Calculated results with some random noise added

Q: What does approximate HSE06 hybrid DFT give for a vacancy of Zr next to interstitial H in monoclinic ZrO2 [P21/c] (remark: the host may rearrange around v_Zr–H_i(+1); the host may rearrange around v_Zr(0); v_Zr can rearrange into a lower defect)?
A: The pair binding energy for Vac_Zr⁰ + H_i⁺ → (Vac_Zr–H_i)⁺ (> 0 is attractive) is 1.05 eV.

Task: estimate the approximate HSE06 hybrid DFT result for C on P's site next to a vacancy of P in zinc-blende InP [F-43m].
Answer: pair binding energy for C_P⁻ + Vac_P⁺ → (C_P–Vac_P)⁰ (> 0 is attractive) 0.66 eV